Estimated by a model fitted to DFT

Calculations on the cubic Pt(111)/tetragonal YB4(100) interface with ML-predicted r²SCAN+rVV10 yield a work of separation W_sep of 3.8 J/m^2.

With ML-predicted r²SCAN+rVV10, we obtain for the triclinic HfZrO4(001) [baddeleyite (001)]/monoclinic TiS3(001) interface a work of separation W_sep of 0.3 J/m^2.

Calculations on the orthorhombic Cu2SnTe3(121)/cubic K2O(110) interface with ML-predicted r²SCAN+rVV10 (remark: this method failed a lab check: work of separation) yield a work of separation W_sep of 1.1 J/m^2.

Calculations on the cubic Ag(100)/orthorhombic TlF3(010) interface with ML-predicted r²SCAN+rVV10 (remark: this method failed a lab check: work of separation) yield a work of separation W_sep of 1.6 J/m^2.

With ML-predicted r²SCAN+rVV10, we obtain for the cubic Ir2P(111)/cubic YIr2(111) interface a work of separation W_sep of 3.6 J/m^2.

With ML-predicted r²SCAN+rVV10, we obtain for Re(0001) on InTaO4(−111) (wolframite structure) (remark: this method failed a lab check: a work of adhesion's change between two substrates) a work of separation W_sep of 1.5 J/m^2.

With ML-predicted r²SCAN+rVV10, we obtain for the hexagonal WB2(0001)/tetragonal FePt(001) interface a work of separation W_sep of 6.3 J/m^2.

With ML-predicted r²SCAN+rVV10, we obtain for the orthorhombic Ru2Si(010)/cubic KCl(100) interface (remark: this method failed a lab check: work of separation) a work of separation W_sep of 0.5 J/m^2.

Calculations on P6/mmm TiB2(10-12) on Pm-3m Ti3InN(110) with ML-predicted r²SCAN+rVV10 yield a work of separation W_sep of 4.6 J/m^2.

With ML-predicted r²SCAN+rVV10, we obtain for the cubic HfN(100)/cubic GaSb(110) interface (remark: this method failed a lab check: work of separation) a work of separation W_sep of 1.4 J/m^2.

Calculations on the tetragonal ZnSnAs2(110)/orthorhombic SiSe2(010) interface with ML-predicted r²SCAN+rVV10 yield a work of separation W_sep of 0.2 J/m^2.

Calculations on the cubic CoSi(111)/hexagonal Pd2Si(0001) interface with ML-predicted r²SCAN+rVV10 yield a work of separation W_sep of 4.3 J/m^2.

With ML-predicted r²SCAN+rVV10, we obtain for Pm-3m LiTl(110) on I-42d CuAlTe2(110) (remark: this method failed a lab check: work of separation) a work of separation W_sep of 0.8 J/m^2.

With ML-predicted r²SCAN+rVV10, we obtain for the AgMg(110)/SiC(110) (zinc blende structure) interface (remark: this method failed its lab check) a work of separation W_sep of 2 J/m^2.

With ML-predicted r²SCAN+rVV10, we obtain for Pnnm CuSe2(010) on Fm-3m TiC(100) a work of separation W_sep of 1 J/m^2.

With ML-predicted r²SCAN+rVV10, we obtain for Pnma SrNbO3(010) on Fd-3m MgCu2(100) a work of separation W_sep of 1.8 J/m^2.

With ML-predicted r²SCAN+rVV10, we obtain for the tetragonal GeO2(110)/cubic SnF3(110) interface a work of separation W_sep of 0.9 J/m^2.

With ML-predicted r²SCAN+rVV10, we obtain for the K(110)/NaF(001) (rock salt structure) interface (remark: this method failed a lab check: a work of adhesion's change between two substrates) a work of separation W_sep of 0.2 J/m^2.

With ML-predicted r²SCAN+rVV10, we obtain for the cubic BaS(100)/cubic Na3OCl(100) interface a work of separation W_sep of 1.2 J/m^2.

With ML-predicted r²SCAN+rVV10, we obtain for the hexagonal NbB2(10-11)/cubic GaP(110) interface (remark: this method failed a lab check: work of separation) a work of separation W_sep of 1.4 J/m^2.

Calculations on the orthorhombic NiGe(001)/cubic YPtSb(100) interface with ML-predicted r²SCAN+rVV10 (remark: this method failed a lab check: work of separation) yield a work of separation W_sep of 2 J/m^2.

With ML-predicted r²SCAN+rVV10, we obtain for the hexagonal YCo5(0001)/hexagonal Zn(0001) interface a work of separation W_sep of 3.4 J/m^2.

Calculations on P212121 BeO2H2(001) on Fm-3m PbTe(100) with ML-predicted r²SCAN+rVV10 yield a work of separation W_sep of 0.4 J/m^2.

With ML-predicted r²SCAN+rVV10, we obtain for P4/nmm Ta2Se(001) on Pnma HfSi(210) a work of separation W_sep of 0.6 J/m^2.

Calculations on the trigonal PtSe2(0001)/orthorhombic BaAg2(112) interface with ML-predicted r²SCAN+rVV10 yield a work of separation W_sep of 1.1 J/m^2.

With ML-predicted r²SCAN+rVV10, we obtain for the cubic V(110)/monoclinic Hf2Te(100) interface a work of separation W_sep of 2.8 J/m^2.

Calculations on F-43m BeSe(110) on I-42m Cu2ZnGeS4(110) with ML-predicted r²SCAN+rVV10 yield a work of separation W_sep of 0.7 J/m^2.

Calculations on the orthorhombic KAuO2(010)/orthorhombic CaNb2O4(100) interface with ML-predicted r²SCAN+rVV10 yield a work of separation W_sep of 1.8 J/m^2.

Calculations on Pnma Ni2Si(101) on Fddd TiSi2(111) with ML-predicted r²SCAN+rVV10 yield a work of separation W_sep of 3.5 J/m^2.

Calculations on the tetragonal Pa(110)/SiC(111)A (F-43m) interface with ML-predicted r²SCAN+rVV10 (remark: this method failed a lab check: work of separation) yield a work of separation W_sep of 5.2 J/m^2.

With ML-predicted r²SCAN+rVV10, we obtain for the hexagonal SrPd5(10-10)/cubic Cu3Au(111) interface a work of separation W_sep of 3.3 J/m^2.

With ML-predicted r²SCAN+rVV10, we obtain for the Cu3Au(111)/HfSi(111) (FeB structure) interface (remark: this method has passed no lab check, and failed one on pairs that react) a work of separation W_sep of 2.8 J/m^2.